a-In0.15Si0.1Se0.75 / ML-r²SCAN+rVV10 (remark: a learned potential made the glass) / Young's modulus: 18.2 GPa
amorphous Ti68Te18Ta14 oxide / ML-r²SCAN+rVV10 (remark: a learned potential made the glass) / Young's modulus: 95 GPa